ML-HSE06 gives Hg₁₅PdHf₁₆O₄₈ (mercury palladium hafnium oxide) (#1) a volume per atom of 13.2 Å³ per atom.